Approximate values from a learned model for known or invented materials (not first-principles results).

Zr6Zn7Al16 (space group Fm-3m), Al migration by the interstitial mechanism, path: the easiest | ML-r2SCAN on a learned potential's paths | diffusion energy barrier: 1.23 eV
ordered CaSe0.5S0.5 (space group P4), S vacancy (v_S) diffusion, ion charge: -2, path: the easiest | ML-HSE06 on a learned potential's paths | diffusion energy barrier: 2.06 eV
Ga4Zn5 (space group I4/mmm), Zn migration by the vacancy mechanism, path: the easiest | ML-r2SCAN on a learned potential's paths | diffusion energy barrier: 0.37 eV
Ca5Sn2As6 (space group Pbam), diffusion of interstitial As, path: the easiest | ML-r2SCAN+rVV10 on a learned potential's paths | diffusion energy barrier: 0.70 eV
Ba5CaTe6 (space group C2/m), Te migration by the vacancy mechanism, charge: -2, path: the easiest | ML-HSE06 on a learned potential's paths | diffusion energy barrier: 1.65 eV
MgBeSe2 (space group P-4m2), Mg vacancy (v_Mg) diffusion, ion charge: 2, path: the easiest | ML-HSE06 on a learned potential's paths | diffusion energy barrier: 0.69 eV
Cu2ZnO3 (space group Pmmn), Cu vacancy (v_Cu) diffusion, ion charge: 2, path: the easiest | ML-HSE06 on a learned potential's paths | diffusion energy barrier: 1.13 eV
ZnTiO3 (space group R-3), O migration by the vacancy mechanism, charge: -2, path: the easiest | ML-HSE06 on a learned potential's paths | diffusion energy barrier: 0.75 eV
Ca2MnSb2 (space group Cmc2_1), diffusion of interstitial Mn, ion charge: 3, path: the easiest | ML-HSE06 on a learned potential's paths | diffusion energy barrier: 0.75 eV
Zr3NiC (space group Cmcm), C vacancy (v_C) diffusion, path: the easiest | ML-r2SCAN on a learned potential's paths | diffusion energy barrier: 2.62 eV
Ac3FeO6 (space group P4_2/mbc), diffusion of interstitial Fe, ion charge: 2, path: the easiest | ML-r2SCAN on a learned potential's paths | diffusion energy barrier: 1.18 eV
Co2Si2O7 (space group Fd-3m), O vacancy (v_O) diffusion, ion charge: -2, path: the easiest | ML-r2SCAN on a learned potential's paths | diffusion energy barrier: 1.11 eV